ML-r2SCAN with HSE06 band edges predicts that YSb on ZnO(10-10) (remark: this method failed a lab check) has a p-SBH of 2.7 eV.
ML-r²SCAN predicts that Ru5Ta4Sc [No. 23] has a lowest-energy plasmon of 15 eV.
ML-r2SCAN+rVV10 predicts that In2La3RbCCl8 [No. 156] has an electron DOS mass m_de of 7 mₑ.
ML-r2SCAN+U predicts that Cr3K2Br2F6 [No. 14] has an elastic stiffness constant C13 of 21 GPa.